* TiH2 on Ga2AsSb(110): ML-r2SCAN with HSE06 band edges (remark: this method failed a lab check) E_c − E_F at the interface 0.01 eV
* Pd8SBrCl7O7 (No. 25), (111) slab: ML-r2SCAN IP 6.16 eV